Machine-learning estimates, not calculations

Within ML-predicted HSE06, a complex of Ge substituting for Si and a Mn interstitial in 3C-SiC (F-43m) is found to have a stabilization energy of the pair in Ge_Si(0) + Mn_i(0) → Ge_Si–Mn_i(0) of -0.06 eV. Within ML-HSE06, Sb on Si's site next to Y on Ge's site in zinc-blende SiGe (F-43m) (an ordered alloy) is found to have a charge-conserving binding energy for Sb_Si(+1) + Y_Ge(-1) → Sb_Si–Y_Ge(0) of 0.6 eV. Within ML-HSE06, a Mn_i interstitial beside a C interstitial in monoclinic ZrO2 is found to have a binding energy (positive if they attract) (between neutral defects) of 1.49 eV. Within ML-predicted HSE06, a vacant Ga site paired with the Ge-on-Ga substitution at nearest-neighbour distance in zinc-blende GaAs is found to have a pair binding energy (Ge_Ga(+1) + v_Ga(-3) → Ge_Ga–v_Ga(-2)) of 0.92 eV. A cobalt interstitial next to a Mn_i interstitial in diamond cubic Si was studied in ML-estimated HSE06, where its neutral complex dissociation energy equals 0.75 eV. Within ML-HSE06, Cd substituting for Hf paired with interstitial O in HfO2 (Pca21) is found to have a fixed-charge binding energy (q = +2) of 1.06 eV. The Sn_In-C_i complex in zinc-blende InP was studied in ML-predicted HSE06, where its binding energy of the -1 complex equals 0.68 eV. Within surrogate DFT-HSE06, substitutional B next to vanadium at an interstitial site in germanium (Ge) is found to have a binding energy of the complex (B_Ge⁻ + vanadium_i²⁺ ⇌ (B_Ge–vanadium_i)⁺, energy released on pairing) of 0.67 eV. La substituting for B next to an extra, interstitial Fe atom in bulk hexagonal BN was studied in ML-HSE06, where its binding energy (positive if they attract) (Fermi level at the conduction band's bottom) equals 1.47 eV. F on the O sublattice as a nearest neighbour of the Sc_Al substitutional defect in α-Al2O3 (R-3c) was studied in estimated HSE06, where its pair binding energy for a Fermi level at mid-gap equals 0.18 eV. One Cd atom in place of a host Mg atom next to the Ge_Mg substitutional defect in MgO (Fm-3m) was studied in ML-HSE06, where its pair binding energy (Cd_Mg(0) + Ge_Mg(+2) → Cd_Mg–Ge_Mg(+2)) equals 0.16 eV. Iron substituting for indium paired with a missing indium atom in bixbyite In2O3 (Ia-3) was studied in ML-predicted HSE06, where its binding energy of the pair in charge state 0 equals 0.33 eV. Within ML-estimated HSE06, the O_N-Ni_i pair in wurtzite AlN (P63mc) is found to have a binding energy of the 0 complex of 1.05 eV. The nearest-neighbour configuration of a single Re atom replacing Be and one Si atom in place of a host Be atom in wurtzite BeO (P63mc) was studied in ML-estimated HSE06, where its association energy for Re_Be(+2) + Si_Be(+2) → Re_Be–Si_Be(+4) equals -2.53 eV. The C_O-Ga_Ge pair in rutile GeO2 (P42/mnm) was studied in estimated HSE06, where its binding energy of the +3 complex equals 2.2 eV. A nearest-neighbor pair of an extra, interstitial H atom and In replacing a La atom in A-type La2O3 was studied in estimated HSE06, where its binding energy at E_F = the conduction band's bottom equals 0.02 eV. A Cr_i interstitial beside a fluorine atom occupying an oxygen site in sinoite (Si2N2O) was studied in ML-predicted HSE06, where its binding energy evaluated at the conduction band's bottom equals 0.05 eV. Si on the S sublattice immediately neighbouring a single Co interstitial in 2H-MoS2 (P63/mmc) was studied in ML-estimated HSE06, where its binding energy (positive if they attract) (Si_S(0) + Co_i(+1) → Si_S–Co_i(+1)) equals 0.52 eV. Within surrogate HSE06, the nearest-neighbour configuration of an interstitial H atom and the Cd_Si substitutional defect in hafnon, HfSiO4 is found to have a binding energy (Fermi level at the conduction band's bottom) of -0.5 eV. Within estimated HSE06, boron replacing a silicon atom next to substitutional yttrium on the silicon sublattice in β-Si3N4 is found to have a binding energy (positive if they attract) (B_Si(-1) + Y_Si(-1) → B_Si–Y_Si(-2)) of -0.23 eV. The first-neighbour pair formed by a single O atom replacing N and an extra Ga atom between lattice sites in wurtzite GaN was studied in ML-HSE06, where its neutral complex dissociation energy equals 0.82 eV. Within ML-estimated HSE06, the Al_Ti-Y_Ti complex in anatase TiO2 is found to have a E_B (neutral) of 0.81 eV. Within ML-HSE06, one B atom in place of a host Hf atom paired with Te at a site normally held by O at nearest-neighbour distance in Hf0.5Zr0.5O2 in hafnia's polar orthorhombic form, with Hf and Zr in alternate (001) planes is found to have a binding energy (positive if they attract) (B_Hf(-3) + Te_O(0) → B_Hf–Te_O(-3)) of 2.02 eV. Within estimated HSE06, a single F atom replacing Te with Nb substituting for Cd as its nearest neighbour in zinc-blende CdTe is found to have a fixed-charge binding energy (q = 0) of 0.64 eV. In on C's site next to interstitial Mn in C (Fd-3m) was studied in estimated HSE06, where its binding energy (positive if they attract) (In_C(0) + Mn_i(+2) → In_C–Mn_i(+2)) equals 2.25 eV. Within ML-estimated HSE06, silicon in place of one boron atom next to a F_i interstitial in cubic BAs is found to have a complex binding energy with E_F at the valence band's top of -0.15 eV.